Sb(01-15)/HoAuSn(110) by ML-r²SCAN+rVV10 (remark: this method failed a lab check) -> interfacial work of separation 1.27 J/m2
AlAsO<sub>4</sub>(01-12)/ferroelectric orthorhombic ZrO<sub>2</sub>(110) by ML-r²SCAN+rVV10 (remark: this method failed a lab check) -> interfacial work of separation 1.94 J/m2
SrHg(110)/Zn<sub>3</sub>P<sub>2</sub>(001) by ML-r²SCAN+rVV10 (remark: this method failed a lab check) -> interfacial work of separation 1.34 J/m2
P4/nmm BiOF(001) on I-42m Zr3GeO8(001) by ML-r²SCAN+rVV10 (remark: this method failed a lab check) -> interfacial work of separation 1.13 J/m2
Pm-3m TiIr3(100) on P3121 AlPO4(10-10) by ML-r²SCAN+rVV10 (remark: this method failed a lab check) -> interfacial work of separation 1.18 J/m2
WC(10-10)/VIr<sub>3</sub>(110) by ML-r²SCAN+rVV10 (remark: this method failed a lab check) -> interfacial work of separation 5.34 J/m2
rhombohedral Ga<sub>2</sub>O<sub>3</sub>(0001)/ZnAl<sub>2</sub>Te<sub>4</sub>(100) by ML-r²SCAN+rVV10 (remark: this method failed a lab check) -> interfacial work of separation 0.32 J/m2
LaZn(110)/Bi<sub>2</sub>Te<sub>3</sub>(0001) by ML-r²SCAN+rVV10 (remark: this method failed a lab check) -> interfacial work of separation 1.49 J/m2
monoclinic MoO<sub>2</sub>(100)/Ag<sub>2</sub>ZnSiS<sub>4</sub>(010) by ML-r²SCAN+rVV10 (remark: this method failed a lab check) -> interfacial work of separation 0.69 J/m2
C2/m NbSb2(20-1) on P4mm BaTiO3(100) by ML-r²SCAN+rVV10 (remark: this method failed a lab check) -> interfacial work of separation 0.61 J/m2
YN(100)/NdAlO<sub>3</sub>(01-12) by ML-r²SCAN+rVV10 (remark: this method failed a lab check) -> interfacial work of separation 1.24 J/m2
RuO<sub>2</sub>(101)/HoTl(111) by ML-r²SCAN+rVV10 (remark: this method failed a lab check) -> interfacial work of separation 4.15 J/m2
CdCl<sub>2</sub>(0001)/CaZrO<sub>3</sub>(001) by ML-r²SCAN+rVV10 (remark: this method failed a lab check) -> interfacial work of separation 0.29 J/m2
P6/mmm SrAg5(0001) on I-42d CuGaS2(103), fit 2 by ML-r²SCAN+rVV10 (remark: this method failed a lab check) -> interfacial work of separation 1.42 J/m2
Fm-3m TiC(100) on P3121 GeO2(10-10), fit 3 by ML-r²SCAN+rVV10 (remark: this method failed a lab check) -> interfacial work of separation 2.04 J/m2
Fm-3m LiH(100) on P63/mmc Er(10-10) by ML-r²SCAN+rVV10 (remark: this method failed a lab check) -> interfacial work of separation 1.15 J/m2
CuS<sub>2</sub>(110)/trigonal SiO<sub>2</sub>(10-11), lattice match 2 by ML-r²SCAN+rVV10 (remark: this method failed a lab check) -> interfacial work of separation 1.42 J/m2
Ba<sub>2</sub>NF(10-14)/Li<sub>3</sub>NbO<sub>4</sub>(110) by ML-r²SCAN+rVV10 (remark: this method failed a lab check) -> interfacial work of separation 0.93 J/m2
P3121 BiPO4(10-10) on P21/c Ba3P14(010) by ML-r²SCAN+rVV10 (remark: this method failed a lab check) -> interfacial work of separation 0.61 J/m2
TbN(100)/TiPtGe(100) by ML-r²SCAN+rVV10 (remark: this method failed a lab check) -> interfacial work of separation 1.67 J/m2
I41/amd LuPO4(100) on Pnma SrH2(100) by ML-r²SCAN+rVV10 (remark: this method failed a lab check) -> interfacial work of separation 1.36 J/m2
BaMg<sub>2</sub>P<sub>2</sub>(0001)/Cs<sub>2</sub>SnCl<sub>6</sub>(111) by ML-r²SCAN+rVV10 (remark: this method failed a lab check) -> interfacial work of separation 0.40 J/m2
WO<sub>3</sub>(001)/Ru<sub>2</sub>Si(001), lattice match 2 by ML-r²SCAN+rVV10 (remark: this method failed a lab check) -> interfacial work of separation 1.24 J/m2
CuAl<sub>2</sub>(110)/Na<sub>2</sub>O(110) by ML-r²SCAN+rVV10 (remark: this method failed a lab check) -> interfacial work of separation 1.71 J/m2